Properties predicted by machine learning for known or invented materials (not calculations)

1. BaNa₂O₄ (I4₁/a), at T = 300 K: ML-r²SCAN lattice thermal conductivity (c) 2.0 W/(m K)